# Approximate values from a learned model for materials that may not exist (not first-principles results)

When Y4Ti2Si3Sn3Rh8 (Cmmm) is calculated with ML-r2SCAN meta-GGA, the visible transmittance T_vis at a film thickness of 10 nm is 24 %.